Values estimated by a neural network for possibly hypothetical materials

## crystalline Y gate on a-Al₂O₃, interfacial oxygen 7 nm⁻²
ML-r2SCAN results
remark: a learned potential made the glass
unrelaxed work of adhesion: 3.25 J/m^2

## crystalline W₃Zr gate on a-SiO₂
ML-r2SCAN results
remark: a learned potential made the glass
unrelaxed work of adhesion: 2.67 J/m^2

## PtSi gate on a-HfO₂
ML-r2SCAN results
remark: a learned potential made the glass
unrelaxed work of adhesion: 1.87 J/m^2

## largely disordered RuY gate on a-ZrO₂
ML-r2SCAN results
remark: a learned potential made the glass
unrelaxed work of adhesion: 4.61 J/m^2

## crystalline SbTi gate on a-ZrO₂
ML-r2SCAN results
remark: a learned potential made the glass
unrelaxed work of adhesion: 1.78 J/m^2

## Y3Sr on amorphous HfO2 with 2 O/nm² between them
ML-r2SCAN results
remark: a learned potential made the glass
unrelaxed work of adhesion: 3.68 J/m^2

## crystalline Re3W on amorphous HfO2
ML-r2SCAN results
remark: a learned potential made the glass
unrelaxed work of adhesion: 2.43 J/m^2

## MoMg₃ gate on a-HfO₂
ML-r2SCAN results
remark: a learned potential made the glass
unrelaxed work of adhesion: 1.95 J/m^2

## Ru₃Pt gate on a-ZrO₂, interfacial oxygen 7 nm⁻²
ML-r2SCAN results
remark: a learned potential made the glass
unrelaxed work of adhesion: 2.01 J/m^2

## crystalline W₃Ti gate on a-HfSiO₄
ML-r2SCAN results
remark: a learned potential made the glass
unrelaxed work of adhesion: 2.32 J/m^2

## GaSi₃ gate on a-HfO₂
ML-r2SCAN results
remark: a learned potential made the glass
unrelaxed work of adhesion: 1.87 J/m^2

## largely disordered CrPt gate on a-ZrO₂, interfacial oxygen 4.5 nm⁻²
ML-r2SCAN results
remark: a learned potential made the glass
unrelaxed work of adhesion: 3.05 J/m^2

## Ta3Se on amorphous HfO2
ML-r2SCAN results
remark: a learned potential made the glass
unrelaxed work of adhesion: 1.35 J/m^2

## SrTi gate on a-Al₂O₃, interfacial oxygen 4.5 nm⁻²
ML-r2SCAN results
remark: a learned potential made the glass
unrelaxed work of adhesion: 2.59 J/m^2

## Be3Ba on amorphous Al2O3 with 7 O/nm² between them
ML-r2SCAN results
remark: a learned potential made the glass
unrelaxed work of adhesion: 2.21 J/m^2

## crystalline W₃YC₄ gate on a-HfO₂, interfacial oxygen 2 nm⁻²
ML-r2SCAN results
remark: a learned potential made the glass
unrelaxed work of adhesion: 3.23 J/m^2

## crystalline Hf3Mo on amorphous Al2O3
ML-r2SCAN results
remark: a learned potential made the glass
unrelaxed work of adhesion: 3.99 J/m^2

## MgMo gate on a-HfO₂, interfacial oxygen 2 nm⁻²
ML-r2SCAN results
remark: a learned potential made the glass
unrelaxed work of adhesion: 2.72 J/m^2

## Pt₃Cu gate on a-Al₂O₃, interfacial oxygen 4.5 nm⁻²
ML-r2SCAN results
remark: a learned potential made the glass
unrelaxed work of adhesion: 1.79 J/m^2

## NiCa gate on a-ZrO₂
ML-r2SCAN results
remark: a learned potential made the glass
unrelaxed work of adhesion: 2.77 J/m^2

## Ru₃Zr gate on a-HfO₂
ML-r2SCAN results
remark: a learned potential made the glass
unrelaxed work of adhesion: 2.96 J/m^2

## Sn₃Ti gate on a-SiO₂
ML-r2SCAN results
remark: a learned potential made the glass
unrelaxed work of adhesion: 0.09 J/m^2

## crystalline Zr₃TiN₄ gate on a-Al₂O₃
ML-r2SCAN results
remark: a learned potential made the glass
unrelaxed work of adhesion: 1.63 J/m^2

## PdCo gate on a-HfO₂
ML-r2SCAN results
remark: a learned potential made the glass
unrelaxed work of adhesion: 1.39 J/m^2